{"compound": "Hf-Mg-Si-O-N glass (cation ratio Hf:Mg:Si = 43:30:27, N/(N+O) = 0.12)", "method": "ML-r²SCAN+rVV10", "remark": "a learned potential made the glass", "density [g/cm³]": 6.14}
{"compound": "Zr0.46Si0.39Ta0.15Ox glass", "method": "ML-r²SCAN+rVV10", "remark": "a learned potential made the glass", "density [g/cm³]": 4.55}
{"compound": "Ta0.58Hf0.25Si0.17Ox glass", "method": "ML-r²SCAN+rVV10", "remark": "a learned potential made the glass", "density [g/cm³]": 7.01}
{"compound": "Si-Y-Ca-O-N glass (cation ratio Si:Y:Ca = 61:33:6, N/(N+O) = 0.59)", "method": "ML-r²SCAN+rVV10", "remark": "a learned potential made the glass", "density [g/cm³]": 3.78}
{"compound": "Pb0.64Te0.36Ox glass", "method": "ML-r²SCAN+rVV10", "remark": "a learned potential made the glass", "density [g/cm³]": 7.29}
{"compound": "Al–Ag–Sb–Te glass (31 at.% Al, 9 at.% Ag, 18 at.% Sb and 42 at.% Te)", "method": "ML-r²SCAN+rVV10", "remark": "a learned potential made the glass", "density [g/cm³]": 5.30}
{"compound": "amorphous N85B15 oxynitride with 50% N", "method": "ML-r²SCAN+rVV10", "remark": "a learned potential made the glass", "density [g/cm³]": 3.03}
{"compound": "amorphous Sb6In5Ge4Se85", "method": "ML-r²SCAN+rVV10", "remark": "a learned potential made the glass", "density [g/cm³]": 4.54}